Calculated results with some random noise added

Formula  Space group  Case  Method  E_bind (C_O^{3+} + Y_Al^{0} -> (C_O-Y_Al)^{3+}, positive if bound) [eV]
alpha-Al2O3  R-3c  Y–C complex (YAl–CO)  approximate HSE06  1.09